Estimates, from a fitted model

Columns: ML-estimated melting temperature T_m [K]; ML-estimated heat conductivity [W/(m K)]; ML-estimated Debye characteristic temperature [K]; ML-estimated enthalpy of formation from the elements [eV/atom]
NdTi2Pt5: 1935, 11, 253, -0.95
Cu3GeSbTl9S10: 775, 0.36, 151, -0.36
BaCa4MnGe3: 1428, 1.2, 267, -0.61
K0.5Cs0.5Cl (space group Fm-3m): 938, 1.5, 172, -2.27
MnGa2F8: 1050, 2.7, 396, -2.92
YSn: 1866, 22, 281, -0.87
YbGd: 1249, 6.0, 132, -0.06
YbSn2: 1186, 19, 205, -0.61
Gd2.9Nd0.1Ga5O12: 2022, 5.5, 505, -2.88
BeAl: 1250, 130, 701, -0.02
Tl3Ta: 1089, 11, 146, 0.24
K3LaI6: 825, 0.58, 116, -1.69
Sr(GaSi)2: 1151, 6.6, 363, -0.35
Gd2.98Nd0.02Ga5O12: 2039, 6.1, 511, -2.88
Al2PtCl8: 469, 1.2, 164, -1.45
Rb4PbI6: 780, 0.38, 103, -1.37
KCuReCr2O8: 1446, 2.7, 357, -1.91
RbPbF3: 893, 1.0, 196, -2.58
Mn4Tc2O21: 458, 2.5, 244, -1.09
Nb2Ru (space group P-3m1): 2202, 36, 405, -0.26
Lu57Ru13: 1567, 14, 198, -0.31
ZrCu2Pd2Se5: 1178, 1.7, 217, -0.68
Cs2MnCl6 (space group Fm-3m, cubic): 719, 0.74, 141, -1.68
ZnCo2: 1374, 43, 389, -0.05